ML estimates for known or invented materials (not simulated directly):

[ML-r²SCAN, against HSE06's band edges] Hg₂WMoO₈ in Pc, indium on the mercury site (In_Hg): defect's deepest level, from the nearer band edge = 0.59 eV
[ML-r²SCAN, against HSE06's band edges] α-Bi₂Ti₄O₁₁, tin on the bismuth site (Sn_Bi): defect's deepest level, from the nearer band edge = 1.61 eV